Estimates, from a fitted model

Columns: ML-estimated band-gap energy [electron volts]; ML-estimated Debye temperature [K]; ML-estimated volume per atom [Å³]
ZnSe0.92Te0.08, 2.48, 270, 23
KTa2B3Se0.6S9.4, 1.96, 220, 22
CdBaGeSe4, 2.55, 190, 30
Rb2Pr2B2P8O27, 7.29, 420, 13.6
Ba3Sn1.84Ge0.16S7, 2.54, 210, 28
LiZn4B3O9, 2.86, 440, 10.9
NdBSO6, 6.85, 470, 11.6
EuK2GeSe4, 2.10, 180, 30
LiSb2.94Bi0.06PbS6, 1.48, 200, 24
BaTi0.3Zr0.7O3, 3.55, 510, 14.1
CsTaN2, 2.53, 230, 21
ZrBa4P4, 1.16, 230, 32
Ba2MnAg1.86Se2O1.94S0.06, 1.24, 210, 20
Ag3SBr0.3I0.7, 1.01, 140, 23
K0.95Co0.186Ni1.674Se2, 0.65, 190, 21
Mg2LaSbN4, 2.47, 470, 14.3
Rb2SnI5.62Cl0.38, 1.34, 100, 42
Nd0.2Gd0.8In3S6, 1.20, 270, 22
KSiB3O7, 7.41, 600, 11.3
MnS0.2Te0.8, 1.83, 190, 26
BaPdI3.96Cr0.04O12, 1.91, 210, 16.5
Re6Ba3Si4O26, 1.60, 370, 13.6
MgW0.41Mo0.59O4, 4.15, 410, 12.4
Si0.51Ge0.49 [Fd-3m, no. 227], 1.02, 470, 21